Surrogate-model predictions

Compound; Functional; Remark; Work of separation [J/m²]
P-3m1 TiSe2(0001) on P-3m1 Ge2Sb2Te5(0001); ML-r2SCAN+rVV10; this method failed a lab check: work of separation; 0.29
cubic LaZn(100) deposited on orthorhombic ScGe(111); ML-r2SCAN+rVV10; -; 2
Fddd TiSi2(111) on Fm-3m Ca(110); ML-r2SCAN+rVV10; -; 2.1
body-centered cubic V(110) deposited on tetragonal MoB(001); ML-r2SCAN+rVV10; -; 5.85